# Approximate values from a learned model for known or invented materials (not simulated directly)

Crystal & Theory & Remark & Result \\
\hline
BiGaO3/SrHfO3 on LaGaO3(001) & an ML model of a dielectric-dependent hybrid with spin–orbit coupling & this method failed a lab check & valence band offset of BiGaO3 with respect to SrHfO3 1.25 eV \\
CaSn0.25Hf0.75O3/Na0.5K0.5NbO3 heterojunction, pseudomorphic on Ba0.5Ca0.5Hf0.5Ti0.5O3(001) & an ML model of a dielectric-dependent hybrid with spin–orbit coupling & this method failed a lab check & valence band offset of CaHf0.75Sn0.25O3 with respect to K0.5Na0.5NbO3 -0.65 eV \\
BaGe0.5Sn0.5O3/Ca0.5Sr0.5ZrO3 heterojunction, pseudomorphic on GdScO3(001) & an ML model of a dielectric-dependent hybrid with spin–orbit coupling & this method failed a lab check & valence band offset of BaSn0.5Ge0.5O3 with respect to Sr0.5Ca0.5ZrO3 0.19 eV \\
LaAl0.25In0.75O3/LaGa0.5Sc0.5O3 on Ba0.5Sr0.5Zr0.5Ti0.5O3(001) & an ML model of a dielectric-dependent hybrid with spin–orbit coupling & this method failed a lab check & valence band offset of LaAl0.25In0.75O3 with respect to LaGa0.5Sc0.5O3 0.17 eV \\
K0.5Na0.5Nb0.5Sb0.5O3/PbTi0.5Hf0.5O3 heterojunction, pseudomorphic on BaTiO3(001) & an ML model of a dielectric-dependent hybrid with spin–orbit coupling & this method failed a lab check & valence band offset of K0.5Na0.5Nb0.5Sb0.5O3 with respect to PbHf0.5Ti0.5O3 -1.34 eV \\
sodium niobate/Y0.5Bi0.5Al0.25Lu0.75O3 heterojunction, pseudomorphic on Ba0.5Pb0.5HfO3(001) & an ML model of a dielectric-dependent hybrid with spin–orbit coupling & this method failed a lab check & valence band offset of NaNbO3 with respect to Y0.5Bi0.5Al0.25Lu0.75O3 -0.50 eV \\
calcium hafnate/SrSn0.75Hf0.25O3 heterojunction, pseudomorphic on Sr0.5Pb0.5Zr0.25Ti0.75O3(001) & an ML model of a dielectric-dependent hybrid with spin–orbit coupling & this method failed a lab check & valence band offset of CaHfO3 with respect to SrHf0.25Sn0.75O3 0.33 eV \\
YGaO3/Ag0.5Na0.5TaO3 heterojunction, pseudomorphic on BaSnO3(001) & an ML model of a dielectric-dependent hybrid with spin–orbit coupling & this method failed a lab check & valence band offset of YGaO3 with respect to Na0.5Ag0.5TaO3 -0.35 eV \\
Na0.5K0.5TaO3/Sr0.5Pb0.5Zr0.5Ge0.5O3 heterojunction, pseudomorphic on YLuO3(001) & an ML model of a dielectric-dependent hybrid with spin–orbit coupling & this method failed a lab check & valence band offset of K0.5Na0.5TaO3 with respect to Sr0.5Pb0.5Zr0.5Ge0.5O3 -0.75 eV \\
Sr0.5Pb0.5Zr0.25Ge0.75O3/Sr0.5Ca0.5Zr0.5Hf0.5O3 heterojunction, pseudomorphic on YLuO3(001) & an ML model of a dielectric-dependent hybrid with spin–orbit coupling & this method failed a lab check & valence band offset of Sr0.5Pb0.5Zr0.25Ge0.75O3 with respect to Sr0.5Ca0.5Zr0.5Hf0.5O3 1.08 eV \\
PbTi0.25Sn0.75O3/calcium stannate heterojunction, pseudomorphic on KSbO3(001) & an ML model of a dielectric-dependent hybrid with spin–orbit coupling & this method failed a lab check & valence band offset of PbSn0.75Ti0.25O3 with respect to CaSnO3 1.44 eV \\
La0.5Y0.5Al0.25Ga0.75O3/Y0.5La0.5ScO3 heterojunction, pseudomorphic on La0.5Bi0.5ScO3(001) & an ML model of a dielectric-dependent hybrid with spin–orbit coupling & this method failed a lab check & valence band offset of La0.5Y0.5Al0.25Ga0.75O3 with respect to La0.5Y0.5ScO3 -0.03 eV \\
β-Ga1.5In0.5O3/β-Ga1.25Al0.75O3 heterojunction, pseudomorphic on β-In0.25Ga1.75O3(−201) & an ML model of a dielectric-dependent hybrid with spin–orbit coupling & this method failed a lab check & valence band offset of β-In0.5Ga1.5O3 with respect to β-Al0.75Ga1.25O3 0.28 eV \\
Pb0.5Ca0.5SnO3/LaSc0.5Al0.5O3 heterojunction, pseudomorphic on SrTiO3(001) & an ML model of a dielectric-dependent hybrid with spin–orbit coupling & this method failed a lab check & valence band offset of Ca0.5Pb0.5SnO3 with respect to LaAl0.5Sc0.5O3 0.95 eV \\
lanthanum scandate/Bi0.5La0.5LuO3 heterojunction, pseudomorphic on LaInO3(001) & an ML model of a dielectric-dependent hybrid with spin–orbit coupling & this method failed a lab check & valence band offset of LaScO3 with respect to La0.5Bi0.5LuO3 -0.83 eV \\
β-In0.5Al0.5GaO3/β-Al1.25In0.5Ga0.25O3 heterojunction, pseudomorphic on β-Al0.5In0.25Ga1.25O3(−201) & an ML model of a dielectric-dependent hybrid with spin–orbit coupling & this method failed a lab check & valence band offset of β-Al0.5In0.5GaO3 with respect to β-Al1.25In0.5Ga0.25O3 0.33 eV \\
Sr0.5Ba0.5ZrO3/strontium zirconate heterojunction, pseudomorphic on Sr0.5Pb0.5Hf0.75Ti0.25O3(001) & an ML model of a dielectric-dependent hybrid with spin–orbit coupling & this method failed a lab check & valence band offset of Ba0.5Sr0.5ZrO3 with respect to SrZrO3 0.06 eV \\
K0.5Na0.5Ta0.75Nb0.25O3/lanthanum scandate heterojunction, pseudomorphic on SrTiO3(001) & an ML model of a dielectric-dependent hybrid with spin–orbit coupling & this method failed a lab check & valence band offset of K0.5Na0.5Ta0.75Nb0.25O3 with respect to LaScO3 -0.24 eV \\
lead hafnate/strontium stannate heterojunction, pseudomorphic on K0.5Na0.5NbO3(001) & an ML model of a dielectric-dependent hybrid with spin–orbit coupling & this method failed a lab check & valence band offset of PbHfO3 with respect to SrSnO3 1.50 eV \\
strontium titanate/YGaO3 heterojunction, pseudomorphic on PrScO3(001) & an ML model of a dielectric-dependent hybrid with spin–orbit coupling & this method failed a lab check & valence band offset of SrTiO3 with respect to YGaO3 0.44 eV \\
Na0.5K0.5NbO3/LaSc0.25Al0.75O3 heterojunction, pseudomorphic on La0.5Y0.5Ga0.25Sc0.75O3(001) & an ML model of a dielectric-dependent hybrid with spin–orbit coupling & this method failed a lab check & valence band offset of K0.5Na0.5NbO3 with respect to LaAl0.75Sc0.25O3 0.09 eV \\
NaSb0.5Ta0.5O3/potassium niobate heterojunction, pseudomorphic on LaScO3(001) & an ML model of a dielectric-dependent hybrid with spin–orbit coupling & this method failed a lab check & valence band offset of NaTa0.5Sb0.5O3 with respect to KNbO3 -0.49 eV \\
Ba0.5Pb0.5Hf0.75Ti0.25O3/lanthanum scandate heterojunction, pseudomorphic on BaZr0.5Sn0.5O3(001) & an ML model of a dielectric-dependent hybrid with spin–orbit coupling & this method failed a lab check & valence band offset of Ba0.5Pb0.5Hf0.75Ti0.25O3 with respect to LaScO3 0.43 eV \\
β-Al0.75In0.5Ga0.75O3/β-Ga2O3 heterojunction, pseudomorphic on β-Al0.5Ga1.5O3(−201) & an ML model of a dielectric-dependent hybrid with spin–orbit coupling & this method failed a lab check & valence band offset of β-Al0.75In0.5Ga0.75O3 with respect to β-Ga2O3 0.34 eV \\